Estimated by a model fitted to DFT

At the estimated r2SCAN+rVV10 level, hexagonal TiB2(0001) covered by cubic Au(110) shows a work of separation of 4.4 J/m².